ML-hybrid DFT (HSE06) gives (Al2O3)0.212(SrO)0.424(SiO2)0.364 glass (remark: a learned potential made the glass) a predicted electronic gap counting tail states of 5.22 eV.